Rough figures, taken from calculations and perturbed at random.

Turning to a C-for-O substitution (C(O)) in monoclinic gallium oxide, the approximate HSE06 (-/2-) level relative to the valence band maximum amounts to 3.70 eV.
At the approximate r2SCAN level, the (2+/+) level relative to the valence band maximum for the Mg-Si pair (Mg(In)–Si(In)) in cubic indium oxide (remark: the host may rearrange around Mg_In–Si_In(+2)) is about 0.14 eV.
Next is the Ca-Cl pair (Ca(Zr)–Cl(O)) in baddeleyite (zirconia) (remark: the host may rearrange around Ca_Zr–Cl_O(+1)), where approximate HSE06 puts the (+/-) level relative to the valence band maximum at about 1.32 eV.
The acceptor ionization energy (0/-) obtained with approximate HSE06 for the B-Pt pair (B(Si)–Pt(Si)) in c-silicon is about 0.99 eV.
This section concerns C on O's site next to N on O's site in monoclinic ZrO2 (P21/c) (remark: a level of C_O–N_O may be missing), whose (3+/2+) level relative to the valence band maximum in approximate HSE06 is about 2.97 eV.
The predicted (+/0) level relative to the valence band maximum for the C-Mg pair (C(Si)–Mg(Si)) in beta-silicon nitride (remark: the host may rearrange around C_Si–Mg_Si(+1)), using approximate HSE06, is 0.48 eV.
With approximate HSE06, the (3+/+) level relative to the valence band maximum for the N-Ti pair (N(O)–Ti(Hf)) in ordered Hf₀.₅Zr₀.₅O₂ (Pc, ordered alloy) is about 2.38 eV.
